## As₅₉Ge₄₁ glass
ML-r2SCAN+rVV10 results
remark: a learned potential made the glass
gravimetric density: 5.05 g/cm^3

## NiSeO₄·Li₂O (C2/c)
ML-r²SCAN results
average electron effective mass: 0.68 mₑ

## SrSnTe₂ (Cmcm)
ML-HSE06+D3 results
estimated band gap: 0.46 eV

## Ba₄GaSi₃SnGe₃ (P1̄), (121) face
ML-r²SCAN results
workfunction: 3.22 eV

## ScNbGeMo (P4/m)
ML-GGA-PBEsol results
G: 66 GPa

## Mg₅O₄S (Cmc2₁), temperature: 300
ML-r²SCAN results
κL (avg., isotopically pure, 300 K, r2SCAN-BTE): 16.4 W/(m K)

## La₃Ga₃SnAu₂ (Pm3̄m)
ML-r²SCAN results
ΔEf: -0.74 eV/atom

## Na₂Ta₄O₁₁ (C2/c)
ML-HSE results
ion-clamped dielectric constant: 4.25

## Sc₆GaS₄ (Cmcm), (001) face
ML-GGA-PBEsol results
workfunction: 3.26 eV

## Rb9V2HgI3O9 (Cm)
ML-r²SCAN results
average electron effective mass: 4.8 mₑ

## In0.1875Al0.0625Ga0.75As/Si0.5625Ge0.4375 on Si0.25Ge0.75(001)
ML-HSE06+SOC results
remark: this method failed a lab check
band offset CBM(Si₀.₅₆₂₅Ge₀.₄₃₇₅) − CBM(In₀.₁₈₇₅Al₀.₀₆₂₅Ga₀.₇₅As): -0.15 eV

## triclinic Mg₂B₂O₅, Pd at the Mg position
ML-HSE results
remark: further charges may be stable
transition level ε(0/-) measured from the VBM: 4.58 eV